Machine-learning estimates, not calculations

The sodium-zinc pair (Naᵢ–Zn_W) in 2H-WSe₂ was studied in ML-predicted HSE06 (remark: shallow levels aren't counted), where its (−1/−2) CTL above the VBM equals 0.88 eV.

The fluorine-beryllium pair (Fᵢ–Be_Zn) in zinc telluride (ZnTe) (space group F4̄3m) was studied in surrogate HSE06 (remark: shallow levels aren't counted), where its (+1/0) CTL above the VBM equals 0.22 eV.

The nitrogen-vacancy pair (Nᵢ–v_Hf) in monoclinic HfO₂ (space group P2₁/c) was studied in estimated HSE06 (remark: shallow levels aren't counted), where its (+3/+1) CTL above the VBM equals 0.93 eV.

Be on Ga's site next to interstitial Li in InGaZnO4 (space group P2/m) (an ordered alloy) was studied in ML-predicted HSE06 (remark: shallow levels aren't counted), where its (+1/0) CTL above the VBM equals 0.31 eV.

Within ML-HSE06, the magnesium-arsenic pair (Mg_Si–As_Si) in beta-Si₃N₄ (remark: shallow levels aren't counted) is found to have a (−1/−3) CTL above the VBM of 4.56 eV.

Ge on Sn's site next to a vacancy of Sn in rutile SnO2 (space group P42/mnm) was studied in estimated HSE06 (remark: shallow levels aren't counted), where its (−1/−3) CTL above the VBM equals 2.28 eV.

Within estimated HSE06, Ti on Hf's site next to interstitial K in HfZrO4 (space group Pc) (an ordered alloy) (remark: shallow levels aren't counted) is found to have an acceptor ionization energy (0/−1) of 4.82 eV.

The selenium-barium pair (Se_Si–Ba_Si) in zinc-blende Si₀.₅Ge₀.₅ (space group F4̄3m) (ordered mixed crystal) was studied in ML-HSE06 (remark: shallow levels aren't counted), where its (+2/+1) CTL above the VBM equals 0.16 eV.

Within ML-estimated HSE06, Ti on C's site next to interstitial Fe in 4H-SiC (space group P63mc) (remark: shallow levels aren't counted) is found to have a (+1/0) CTL above the VBM of 2.12 eV.

The hydrogen-carbon pair (Hᵢ–C_O) in sinoite (Si₂N₂O) was studied in ML-estimated HSE06 (remark: shallow levels aren't counted), where its (−1/−3) CTL above the VBM equals 6.49 eV.

Within ML-HSE06, the silicon-arsenic pair (Si_Te–As_Te) in zinc-blende CdTe (space group F4̄3m) (remark: shallow levels aren't counted) is found to have a (−1/−3) CTL above the VBM of 1.07 eV.

The sulfur-boron pair (S_O–B_Ga) in monoclinic Ga₂O₃ was studied in ML-predicted HSE06 (remark: shallow levels aren't counted), where its (+4/+2) CTL above the VBM equals 1.43 eV.